Surrogate-model predictions

Within ML-r2SCAN+rVV10, Ta2B(101) covered by In(101) (remark: this method has passed no lab check, and failed one on pairs that react) is found to have a W_sep of 2.77 J/m2. Within ML-r2SCAN+rVV10, tetragonal Sn(110) on top of orthorhombic WTe2(001) is found to have a W_sep of 0.39 J/m2. hexagonal Ti2GaN(0001) on top of cubic SrTiO3(110) was studied in ML-r2SCAN+rVV10 (remark: this method failed a lab check: work of separation), where its W_sep equals 2.85 J/m2. Within ML-r2SCAN+rVV10, tetragonal AlGaAs2(100) [zincblende (110)] on top of cubic Li3Sb(110) is found to have a W_sep of 0.87 J/m2. Within ML-r2SCAN+rVV10, cubic CdTe(111)B on top of hexagonal Al5C3N(0001) is found to have a W_sep of 0.53 J/m2. Fm-3m RbI(110) on Ibam Ba2ZnBi2(110) was studied in ML-r2SCAN+rVV10, where its W_sep equals 0.47 J/m2. Within ML-r2SCAN+rVV10, hexagonal AuSn(0001) on top of trigonal CaZn2As2(10-11) (remark: this method failed a lab check: work of separation) is found to have a W_sep of 1.33 J/m2. cubic Ag(111) on top of trigonal HfS2(0001) was studied in ML-r2SCAN+rVV10 (remark: this method failed a lab check: work of separation), where its W_sep equals 0.66 J/m2.